{"compound": "HgTl₂GeTe₄", "space_group": "I4̄2m, No. 121", "method": "ML-HSE", "estimated electronic band gap [eV]": 0.52}